Task: estimate the ML-HSE06 result for Ba2Pd2Sb3 (C2/m).
Answer: predicted energy gap 0.0 eV

Task: estimate the ML-r2SCAN result for H1 O3 Sb1 (C2/m).
Answer: predicted energy gap 2.8 eV

Task: estimate the ML-r2SCAN result for amorphous SiO2/HfO2 with an oxide layer of 50% Ga and 50% Sn (remark: a learned potential made the glass; this method failed a lab check; the HfO2 is largely crystalline).
Answer: gate threshold voltage shift 0.04 V

Task: estimate the ML-r2SCAN result for Cu4 Ni1 Pd3 (Immm).
Answer: plasma energy ħω_p 4.7 eV

Q: What does ML-r2SCAN+rVV10 with HSE06 band edges give for bismuth(0001) on zinc gallate (001)?
A: The ΦBn is 1.0 eV.

Q: What does ML-r2SCAN+U give for CdZnF4 (I4/mcm) (at 300 K)?
A: The monoisotopic lattice thermal conductivity is 2.9 W/m-K.

Task: estimate the ML-r2SCAN+rVV10 result for Be1 F1 O2 (P2_1).
Answer: effective hole mass 11 m_e

Q: What does ML-r2SCAN give for Al1 Mg1 N3 Sr1 Zn1 (P2_1)?
A: The high-frequency dielectric constant ε∞ is 5.3.

Q: What does ML-r2SCAN give for the a-HfO2–crystalline W3Rh interface, with 4.5 O/nm² at the interface (remark: a learned potential made the glass; this method failed a lab check)?
A: The metal gate effective work function is 4.5 eV.

Task: estimate the ML-HSE06 result for the Cs4 Fe1 O6 Sb1(120) surface (Amm2) (from the bulk band edges).
Answer: ionization potential (IP) 4.0 eV

Task: estimate the ML-r2SCAN result for the (011) surface of LaSc2N3 (Imm2) (from the bulk band edges).
Answer: ionization potential (IP) 2.5 eV

Q: What does ML-r2SCAN give for the a-HfO2–Zr3Ti interface, with 2 O/nm² at the interface (remark: a learned potential made the glass)?
A: The work of separation W_sep without relaxation is 3.8 J/m².

Task: estimate the ML-r2SCAN with HSE06's shift result for non-crystalline tellurium bismuth titanium niobium oxide (Bi/(Te+Bi+Ti+Nb) = 0.28, Ti/(Te+Bi+Ti+Nb) = 0.24, Nb/(Te+Bi+Ti+Nb) = 0.17) (remark: a learned potential made the glass; this method failed a lab check).
Answer: predicted Tauc-plot optical bandgap 3.7 eV

Q: What does ML-r2SCAN with HSE06's shift give for non-crystalline SiBON (33.5 at.% Si, 8.9 at.% B, 12.1 at.% O and 45.5 at.% N) (remark: a learned potential made the glass; this method failed a lab check)?
A: The predicted Tauc-plot optical bandgap is 4.6 eV.

Task: estimate the ML-r2SCAN result for Sn at infinite dilution in bcc Pd.
Answer: E_sol relative to the pure solute element -2.0 eV

Q: What does ML-r2SCAN+rVV10 give for Cu3Au(111) on Ca-terminated calcium titanate (010) (remark: this method failed a lab check)?
A: The W_sep is 0.9 J/m².

Q: What does ML-r2SCAN give for Cd3 Li3 N9 Sc2 W2 (Cm) (T/K = 300)?
A: The monoisotopic lattice thermal conductivity is 8 W/m-K.

Task: estimate the ML-r2SCAN result for the (3-10) surface of Ti4N5 (P-1).
Answer: work function 3.7 eV

Task: estimate the ML-PBEsol result for the (111) surface of Zr3BiAl2N (Fd-3m).
Answer: γ_surf 1.1 J/m²

Q: What does ML-r2SCAN with HSE06 band edges give for the c-BN(110)–ScGa2 interface (remark: this method failed a lab check)?
A: The ΦBn is 2.9 eV.

Q: What does ML-r2SCAN give for Ba2RhPd4Sb3 (P-4m2)?
A: The E_form is -0.7 eV/atom.

Q: What does ML-r2SCAN give for the InAlP2(001)–HfNi2Ga interface?
A: The interfacial energy is 0.2 J/m².

Q: What does ML-r2SCAN give for the Mg1 Mn4 Pd15(2-10) surface (P-1)?
A: The γ_surf is 1.6 J/m².

Task: estimate the ML model of a dielectric-dependent hybrid+SOC result for β-Al0.5Ga1.5O3/β-Al1.25In0.25Ga0.5O3 on β-Al1.5Ga0.5O3(−201) (remark: this method failed a lab check).
Answer: CBO (second layer − the first layer) 0.4 eV

Task: estimate the ML-r2SCAN result for Ge1 O6 Sr1 W1 (Pna2_1).
Answer: elastic shear modulus 72 GPa

Task: estimate the ML-r2SCAN with hybrid band edges result for an a-P2Hf2O9/gallium nitride gate stack (remark: a learned potential made the glass; this method failed a lab check).
Answer: CBO (insulator − the semiconductor) 3.4 eV

Task: estimate the ML-PBEsol result for As3 P8 Rh20 (P4/mmm).
Answer: electron-phonon resistivity at 300 K 25 uOhm cm

Task: estimate the ML-r2SCAN+rVV10 with HSE06 band edges result for a dititanium carbide (100) [Fd-3m] contact on mercuric iodide (001) [P4_2/nmc] (remark: this method failed a lab check).
Answer: ΦBn 0.0 eV

Q: What does ML-G0W0 with spin-orbit coupling give for Ca4As2O9 (P-3c1)?
A: The predicted energy gap is 6.0 eV.

Task: estimate the ML-RPBE result for the (10-12) surface of BaCuSn (P63/mmc).
Answer: adsorption energy of CO calculated with the RPBE functional -0.8 eV

Q: What does ML-r2SCAN, quasi-harmonic to first order give for Ag11 Ga17 Ni1 Zn7 (R-3)?
A: The average linear CTE at room temperature (r2SCAN) is 21 ppm/K.

Q: What does an ML model of the study of a defect (r2SCAN+rVV10, against HSE06's band edges) give for Co on Mg's site in MgTe (P63/mmc) (remark: further charges may be stable)?
A: The E_form (mid-gap Fermi level, growth conditions favoring the defect) is 0.9 eV.